These calculated values have been blurred a little, so none is exact.

Question: For ML GaTe on a Sb(01-12) electrode, what is the ideal work of separation (unrelaxed) in approximate r²SCAN+rVV10? Answer: 0.17 J/m².
Applied to ML h-BN on a Ti(10-11) electrode, approximate r²SCAN+rVV10 gives the ideal work of separation (unrelaxed) as about 1.91 J/m².
Q: What is the approximate r²SCAN work of separation W_sep without relaxation for crystalline W3YN4 on amorphous HfO2 with 4.5 O/nm² between them (remark: a learned potential made the glass)? A: 4.29 J/m².
What does approximate r²SCAN give for the work of separation W_sep without relaxation of amorphous HfO2 with a Co metal gate (remark: a learned potential made the glass)? 2.0 J/m².
Note that the approximate r²SCAN+rVV10 ideal work of separation (unrelaxed) for monolayer WS2 on Cu3Au(111) is 1.0 J/m².
